Compound & Method & Remark & Work per unit area to separate the interface into two free surfaces [J/m^2] \\
\hline
TiAl$_{3}$ (101)/Nb$_{5}$Te$_{4}$ (110) stack & ML-r²SCAN+rVV10 & this method failed a lab check & 1.64 \\
HoMg (100)/W$_{2}$C (010) stack & ML-r²SCAN+rVV10 & this method failed a lab check & 4.35 \\
Ir (111)/BaWO$_{4}$ (101) stack, lattice match 3 & ML-r²SCAN+rVV10 & this method failed a lab check & 0.57 \\
Lu$_{2}$Si$_{2}$O$_{7}$ (110)/BaMg$_{2}$Bi$_{2}$ (0001) stack & ML-r²SCAN+rVV10 & this method failed a lab check & 0.87 \\
Li (100)/La$_{2}$Pd$_{2}$O$_{5}$ (100) stack & ML-r²SCAN+rVV10 & this method failed a lab check & 2.52 \\
K$_{2}$MgH$_{4}$ (001)/Pt$_{2}$Si (101) stack & ML-r²SCAN+rVV10 & this method failed a lab check & 1.02 \\
Fddd RuGa2(001) on I4/mmm Sr3Ti2O7(001) & ML-r²SCAN+rVV10 & this method failed a lab check & 0.97 \\
SrCl$_{2}$ (111)/cubic ZnS (110) stack & ML-r²SCAN+rVV10 & this method failed a lab check & 0.38 \\
Bi$_{2}$Ir$_{2}$O$_{7}$ (100)/TiN (100) stack & ML-r²SCAN+rVV10 & this method failed a lab check & 2.17 \\
LaRh$_{2}$ (100)/BaSnO$_{3}$ (110) stack & ML-r²SCAN+rVV10 & this method failed a lab check & 2.59 \\
MnAl (001)/BaO$_{2}$ (001) stack & ML-r²SCAN+rVV10 & this method failed a lab check & 4.57 \\
SiGe (110)/rhombohedral CuAlO$_{2}$ (01$\bar{1}$2) stack & ML-r²SCAN+rVV10 & this method failed a lab check & 0.96 \\
Fm-3m SrO(100) on Fm-3m Mg2Si(110) & ML-r²SCAN+rVV10 & this method failed a lab check & 0.79 \\
CuGaS$_{2}$ (110)/Mg$_{3}$NF$_{3}$ (100) stack & ML-r²SCAN+rVV10 & this method failed a lab check & 0.70 \\
Fm-3m RbCl(110) on R-3c InF3(0001) & ML-r²SCAN+rVV10 & this method failed a lab check & 0.62 \\
Fd-3m ZnGa2O4(100) on P63/mcm Ti5Si3(0001) & ML-r²SCAN+rVV10 & this method failed a lab check & 4.18 \\
NbIr$_{3}$ (100)/ScN (100) stack & ML-r²SCAN+rVV10 & this method failed a lab check & 2.60 \\
Al$_{5}$C$_{3}$N (0001)/TiSi$_{2}$ (111) (Fddd) stack & ML-r²SCAN+rVV10 & this method failed a lab check & 0.95 \\
CdCl$_{2}$ (0001)/Si$_{2}$N$_{2}$O (100) stack, lattice match 2 & ML-r²SCAN+rVV10 & this method failed a lab check & 0.37 \\
tetragonal MoO$_{2}$ (100)/rhombohedral InSe (0001) stack & ML-r²SCAN+rVV10 & this method failed a lab check & 0.18 \\
PrN (100)/Ba$_{2}$SnO$_{4}$ (001) stack & ML-r²SCAN+rVV10 & this method failed a lab check & 0.68 \\
InSbS$_{3}$ (001)/InSe (0001) (P$\bar{6}$m2) stack & ML-r²SCAN+rVV10 & this method failed a lab check & 0.20 \\
Nb$_{5}$Se$_{4}$ (100)/BaTiSi$_{3}$O$_{9}$ (0001) stack & ML-r²SCAN+rVV10 & this method failed a lab check & 1.00 \\
LaPt$_{2}$ (110)/RbO (011) stack, lattice match 2 & ML-r²SCAN+rVV10 & this method failed a lab check & 1.18 \\